Surrogate-model predictions

TiAl-ended Ti₃AlN(001) with a Li(110) overlayer by ML-estimated r2SCAN+rVV10 (remark: this method has passed no lab check, and failed one on pairs that react) -> work of separation 1.7 J/m²
monoclinic Ta₂Se₃(10-1) on a hexagonal SrAg₅(11-21) substrate by ML-estimated r2SCAN+rVV10 -> work of separation 0.97 J/m²
cubic Mo₃Ge(100) on a tetragonal WB(001) substrate by ML-estimated r2SCAN+rVV10 -> work of separation 4.04 J/m²
B2 NdCd(100) on a bcc Cr(110) substrate by ML-estimated r2SCAN+rVV10 -> work of separation 2.69 J/m²
hexagonal Tm(10-11) on an A15 Nb₃Te(111) substrate by ML-estimated r2SCAN+rVV10 -> work of separation 2.99 J/m²
cubic FeNi₃(100) on a cubic CsPbCl₃(100) substrate by ML-estimated r2SCAN+rVV10 (remark: this method failed a lab check: work of separation) -> work of separation 1.28 J/m²
cubic FeNi₃(100) on an orthorhombic LaRh(010) substrate by ML-estimated r2SCAN+rVV10 -> work of separation 2.83 J/m²
orthorhombic Gd₃GaO₆(110) on a monoclinic SrSiO₃(100) substrate by ML-estimated r2SCAN+rVV10 -> work of separation 1.43 J/m²